Surrogate-model predictions

Within surrogate r2SCAN+rVV10, Na(111) (Im-3m) on ScPt(111) (Pm-3m) is found to have a work of separation of 1.5 J/m2.